Estimates from a network trained on simulations

crystal & space group & system & theory & work function [eV] \\
\hline
Al3CuCo & P-3m1 & (0001) facet & ML-r2SCAN meta-GGA & 4.27 \\